{"compound": "Ba8CS6", "space_group": "P-1", "method": "ML-r2SCAN and HSE06", "ε_inf": 5.04}
{"compound": "Cs3(B12H12)I", "space_group": "R-3m, #166", "method": "ML-r2SCAN meta-GGA", "electron effective mass m* [m0]": 0.42}
{"compound": "TaNbTc", "space_group": "I4mm, #107", "method": "ML-r2SCAN meta-GGA", "r2SCAN plasma frequency [eV]": 5.82}
{"compound": "Mn3CoP4", "space_group": "Pmn21, #31", "method": "ML-r2SCAN+rVV10", "predicted energy gap [eV]": 0.00}
{"compound": "bilayer GeBi2Te2Pd2", "method": "ML-r2SCAN+rVV10", "remark": "this method failed a lab check", "reversible work of separation per unit interface area [J m-2]": 0.509}
{"compound": "Rh2P (100)/Cu2CdGeTe4 (001) stack", "method": "ML-r2SCAN+rVV10 with HSE06 band edges", "remark": "this method failed a lab check", "Schottky barrier to the conduction band [eV]": 0.21}
{"compound": "Ba3Sr3Mg2Zn4", "space_group": "I4/mmm, #139", "method": "ML-r2SCAN meta-GGA", "electrical resistivity at 300 K [μΩ cm]": 62}
{"compound": "Ti5Se4 (100)/Ca4Bi2O (001) stack", "method": "ML-r2SCAN+rVV10 with HSE06 band edges", "remark": "this method failed a lab check", "Schottky barrier to the conduction band [eV]": 0.92}
{"compound": "InSnI3", "space_group": "Pnma, #62", "method": "ML-r2SCAN+rVV10", "remark": "without LO-TO splitting", "ω_max(Γ) [cm^-1]": 140}
{"compound": "K2Se3 (100) with a NaMgF3 (010) overlayer, fit 3", "method": "ML-r2SCAN+rVV10", "remark": "this method failed a lab check", "work of separation (WoS) [J m-2]": 0.39}
{"compound": "Be7CdHg2Te10", "space_group": "P4/nmm, #129", "method": "ML-r2SCAN+rVV10", "formation energy per atom [eV/atom]": -0.35}
{"compound": "interface of In0.75Ga0.25As0.625Sb0.375 with AlGaSb (18.75% Al) on a (001) InAs substrate", "method": "ML-HSE06 with spin–orbit coupling", "remark": "this method failed a lab check", "ΔEv (In0.75Ga0.25As0.625Sb0.375 relative to Al0.1875Ga0.8125Sb) [eV]": -0.17}
{"compound": "ZnPuF6", "space_group": "Fm-3m", "system": "(100) surface", "method": "ML-r2SCAN meta-GGA", "surface energy per unit area [J m-2]": 0.33}
{"compound": "TiNiGe", "space_group": "Pnma, #62", "system": "(112) slab", "method": "ML-r2SCAN meta-GGA", "E_vac − EF [eV]": 4.55}
{"compound": "Pu6Pd5In", "space_group": "Immm", "method": "ML-r2SCAN meta-GGA", "ħω_p [eV]": 2.16}
{"compound": "CaLaRhGeO6", "space_group": "Pc", "system": "at 300 K", "method": "ML-r2SCAN+U", "lattice thermal conductivity κ_pure of isotopically pure material [W/(m·K)]": 4.8}